Estimates, from a fitted model

For each compound: ML-estimated lattice constant a [Å]; ML-estimated thermal conductivity [W/(m K)]
Ba₃W₂S₉ (R3̄c, rhombohedral) is 11.02 0.97
EuNb₀.₇Sb₀.₃Se (P2₁3, cubic) is 7.21 1.64
TmSi₃O₂ (P6/mmm, hexagonal) is 5.231 14.7
Pm-3m SrBi is 4.931 17.6
Na₁.₉₉Ag₀.₀₁S (Fm3̄m, cubic) is 6.89 6.6
CeIrTl₅ (P4/mmm, tetragonal) is 4.794 22.2
W₀.₇Re₀.₃ (Im3̄m, cubic) is 3.873 37.6
Im-3m VZrTiNbW is 3.457 18.2
La₂O₇Re₂ (Fd3̄m, cubic) is 9.90 3.33
Na₃MnN₂ (P3̄m1, trigonal) is 4.468 4.08
Mn₉SiMo₄ (P6₃/mmc, hexagonal) is 6.51 5.00
AgBiS₁.₈₉Se₀.₁₁ (Fm3̄m, cubic) is 5.856 0.318
RbTlSe₂ (R3̄m, rhombohedral) is 7.96 0.60
FeNi₄Sb₅ (P4/mmm, tetragonal) is 4.252 21.1
SmIn₅Co (P4/mmm, tetragonal) is 4.550 45.5
P41212 Ga5Si2 is 9.57 15.7
Y₂Pt₃Se₂ (I2₁3, cubic) is 8.67 8.2
CaIn₃Au (I4mm, tetragonal) is 4.686 32.8
Cs₂ZnSe₂O₆ (R3̄m, rhombohedral) is 6.045 0.93
R-3m Cs2MnZnF6 is 6.36 1.35
CoGe₃ (Pm3̄m, cubic) is 4.956 18.4
P63/mmc Mn1.66Fe0.0188Ni0.0012Sn is 6.33 5.6
Mg₄O₉Sb₂ (P3̄c1, trigonal) is 5.789 7.6
Sc₀.₉Ce₀.₁Pd₃ (Pm3̄m, cubic) is 4.065 34.0